* amorphous Al28.6Ga9.2Mg4.2O52.2N5.8: ML-r²SCAN (remark: a learned potential made the glass) formation energy per atom -2.70 eV atom⁻¹
* monolayer MoSSe (S side down) on a TiN(110) electrode: ML-r2SCAN+rVV10 W_ad (unrelaxed) 1.40 J m⁻²
* tetragonal C1 Co2 N1(001) surface (space group P42/mnm): ML-r²SCAN work function Φ 4.98 eV
* monoclinic Mg2 S3 Zn1 (space group Cc), Li at the Mg position: ML-HSE06 (remark: further charges may be stable) E(0/-) - E_VBM 0.66 eV
* triclinic Ca5 K2 Mg5 Rb2 Sb8 (space group P-1): ML-r2SCAN+rVV10 electron band mass 0.58 m_0
* tetragonal Na1 O2 Pr1(301) surface (space group I41/amd), from the bulk band edges: ML-r²SCAN (remark: 4f levels left out) ionization potential 4.35 eV
* tetragonal ordered Zn0.5Mg0.5Te(110) surface (space group I-42d), from the bulk band edges: ML-r2SCAN+rVV10 ionization potential 5.76 eV
* orthorhombic ordered Li4Al0.5Ga0.5Rh3O8 (space group Amm2): ML-HSE06 estimated bandgap energy 3.40 eV
* Ni3Mo4O15 (space group P-1): ML-r2SCAN+U+rVV10 K_0 93 GPa
* crystalline Re3TaN4/amorphous HfO2, interfacial oxygen 7 nm⁻²: ML-r²SCAN (remark: a learned potential made the glass; this method failed a lab check) metal gate effective work function 5.28 eV
* cubic Se1 Sr1(211) surface (space group Pm-3m), from the bulk band edges: ML-HSE06 ionization potential 4.35 eV
* Ta3Pd/amorphous HfO2: ML-r²SCAN (remark: a learned potential made the glass) W_sep (unrelaxed) 2.92 J m⁻²
* tetragonal B1 Ca1 N1 Rh1 (space group P4/nmm), Ca vacancy (V_Ca) diffusion, path: the easiest: ML-r2SCAN on a learned potential's paths barrier height for migration 1.41 eV
* junction between CaZrxHf1−xO3 (x = 0.5) and LaAlxIn1−xO3 (x = 0.75), (001) orientation, at the in-plane lattice constant of BaTi0.25Ge0.75O3: an ML model of a dielectric-dependent hybrid+SOC (remark: this method failed a lab check) band offset CBM(LaAl0.75In0.25O3) − CBM(CaZr0.5Hf0.5O3) 0.26 eV
* R-3m NaTlO2(10-14) on P63/mmc MoSe2(0001): ML-r2SCAN+rVV10 (remark: this method failed a lab check) work of separation W_sep 0.40 J m⁻²
* tetragonal Al8 Co4 Sr1 (space group I4/mmm): ML-r²SCAN unscreened plasma frequency 3.47 eV
* monoclinic Li3 Np2 S6 Sc1 (space group C2/m): ML-HSE06 estimated bandgap energy 1.18 eV
* trigonal Nb1 O6 Ta1 Zn1 (space group P-31c), temperature: 300 K: ML-r²SCAN isotopically pure lattice thermal conductivity 2.66 W/m·K
* junction between InxGa1−xAs (x = 0.375) and In0.0625Ga0.9375As0.3125Sb0.6875, (001) orientation, at the in-plane lattice constant of InAs0.6875P0.3125: ML-HSE06+SOC (remark: this method failed a lab check) band offset VBM(In0.375Ga0.625As) − VBM(In0.0625Ga0.9375As0.3125Sb0.6875) -0.32 eV
* orthorhombic Mn1 Pt1 Ru1 Ta1 (space group Pmmm): ML-r²SCAN K_0 220 GPa
* orthorhombic O4 Sn1 W1 (space group Ama2), temperature: 300 K: ML-r²SCAN isotopically pure lattice thermal conductivity 2.10 W/m·K
* tetragonal Au2 Ga1 Ni1 Sn3 (space group P4/mmm): ML-r²SCAN estimated bandgap energy 0.00 eV
* triclinic Ba1 Sb1 Te4 Zn1 (space group P-1): ML-r²SCAN direction-averaged phonon thermal conductivity of the isotopically pure crystal at room temperature from the Boltzmann transport equation with r2SCAN 0.48 W/m·K
* orthorhombic Na2 Nb1 O6 Ru1 (space group Imma): ML-r²SCAN electron band mass 0.68 m_0